crystal & functional & remark & tensile modulus [GPa] \\
\hline
a-HfZrTiO$_{x}$ (Hf:Zr:Ti = 67:26:7) & ML-r2SCAN+rVV10 & a learned potential made the glass & 146 \\
a-Zn$_{0.7}$Sn$_{0.15}$Al$_{0.15}$O$_{1.22}$ & ML-r2SCAN+rVV10 & a learned potential made the glass & 106 \\
amorphous Hf57Zr27Y16 oxynitride with 22% N & ML-r2SCAN+rVV10 & a learned potential made the glass & 146 \\
a-Co$_{0.62}$N$_{0.29}$B$_{0.09}$ & ML-DFT (r2SCAN) & a learned potential made the glass; the modulus is about 15% above a fully relaxed glass's & 154 \\
a-P$_{0.48}$Al$_{0.36}$W$_{0.16}$O$_{2.22}$ & ML-r2SCAN+rVV10 & a learned potential made the glass & 55 \\
a-S$_{0.48}$Ge$_{0.31}$As$_{0.21}$ & ML-r2SCAN+rVV10 & a learned potential made the glass & 26 \\
a-Ge$_{0.42}$S$_{0.33}$Si$_{0.25}$ & ML-r2SCAN+rVV10 & a learned potential made the glass & 54 \\
amorphous Ga39Sn11Te50 & ML-r2SCAN+rVV10 & a learned potential made the glass & 35 \\
amorphous Zn46Co35B12Mo7 & ML-DFT (r2SCAN) & a learned potential made the glass; the modulus is about 15% above a fully relaxed glass's & 113 \\
a-C$_{4}$H (mass density 2.343 g cm⁻³) & ML-r2SCAN+rVV10 & a learned potential made the glass & 307 \\
amorphous Si48Ti28Zr24 oxide & ML-r2SCAN+rVV10 & a learned potential made the glass & 82 \\
amorphous Hf84Y16 oxide & ML-r2SCAN+rVV10 & a learned potential made the glass & 145 \\
a-As$_{0.34}$Sb$_{0.33}$Se$_{0.33}$ & ML-r2SCAN+rVV10 & a learned potential made the glass & 24 \\
a-Ta$_{0.57}$Ba$_{0.29}$Y$_{0.14}$O$_{1.93}$ & ML-r2SCAN+rVV10 & a learned potential made the glass & 68 \\
a-Se$_{0.59}$Ge$_{0.2}$S$_{0.13}$P$_{0.08}$ & ML-r2SCAN+rVV10 & a learned potential made the glass & 13 \\
amorphous Co$_{0.87}$P$_{0.09}$B$_{0.04}$ alloy & ML-DFT (r2SCAN) & a learned potential made the glass; the modulus is about 15% above a fully relaxed glass's & 157 \\